Compound, Space group, Case, Method, Result
C₂₂H₂₄Cl₂N₂O₄, P1̄, -, ML-r2SCAN+rVV10, first-order pressure coefficient of the electronic gap -95 meV/GPa
ZnGaON, Pca21, (010) surface, ML-r2SCAN meta-GGA, height of occupied surface states above the valence-band maximum (VBM) 0.155 eV